Zn4Se3Br2 in I-4m2 / ML-r2SCAN+rVV10 / vibrational contribution to the free energy at 200 K -4.8 meV/atom